Machine-learning estimates, not calculations

- Pt3Sn(111) on SrSnO3(001) (orthorhombic perovskite structure): estimated r²SCAN+rVV10 (remark: this method failed a lab check: a work of adhesion's change between two substrates) work of separation (WoS) 1.43 J m⁻²
- AgCl (100)/RuAl2 (001): estimated r²SCAN+rVV10 work of interfacial separation 1.19 J m⁻²
- BeTe (110)/SrNb2O6 (010): estimated r²SCAN+rVV10 work of interfacial separation 0.8 J m⁻²
- ZrN (100)/Ti3InN (100): estimated r²SCAN+rVV10 work of interfacial separation 2.41 J m⁻²
- Nb2AlC (0001)/Pd7Se4 (110): estimated r²SCAN+rVV10 work of interfacial separation 4.17 J m⁻²
- Pm-3m LaSn3(110) on P4/nmm PbClF(001): estimated r²SCAN+rVV10 (remark: this method failed a lab check: work of separation) work of interfacial separation 0.57 J m⁻²
- HfIr3 (111)/BaMoO3 (111): estimated r²SCAN+rVV10 work of interfacial separation 4.38 J m⁻²
- Rh (110)/cubic CuI (110): estimated r²SCAN+rVV10 (remark: this method failed a lab check: work of separation) work of interfacial separation 1.73 J m⁻²